| Formula | Symmetry | Method | Remark | Result |
|---|---|---|---|---|
| Ti3Cs2O7(0 0 1) surface | P21/m, No. 11 | ML-r2SCAN | - | E_vac − E_VBM 4.2 eV |
| GaAs (100)/MoRh3 interface | - | ML-r2SCAN with HSE06 band edges | this method failed a lab check | E_c − E_F at the interface 0.7 eV |
| amorphous Sc57In35Sn8 oxide | - | ML-r2SCAN+rVV10 | a learned potential made the glass | Young modulus 126 GPa |
| IrOsTi3 | P4/mmm, No. 123 | ML-PBEsol + SOC | - | electrical resistivity at 300 K 12 μΩ-cm |